intermetallic ScZn₄Mg₃ in I4/mmm, No. 139
functional: ML-r2SCAN
bulk resistivity at room temperature: 12.0 μΩ cm

intermetallic La₃Ir₈Sn in R3m, No. 160
functional: ML-r2SCAN
bulk resistivity at room temperature: 166 μΩ cm

strontium gallium phosphide SrGaP in P6₃/mmc, No. 194
functional: ML-r2SCAN
bulk resistivity at room temperature: 67 μΩ cm

Mg4NiAu3 in P4/mmm
functional: ML-r2SCAN
bulk resistivity at room temperature: 6.7 μΩ cm

Gd₂PI₂ in P3̄m1, No. 164
functional: ML-r2SCAN
bulk resistivity at room temperature: 66 μΩ cm

intermetallic ScAgIn₅ in P4/mmm, No. 123
functional: ML-r2SCAN
bulk resistivity at room temperature: 21.5 μΩ cm

LaErZn₄Co₂Pt in P6̄m2, No. 187
functional: ML-r2SCAN
bulk resistivity at room temperature: 50 μΩ cm

C1b MnRhSb
functional: ML-PBEsol
bulk resistivity at room temperature: 24.7 μΩ cm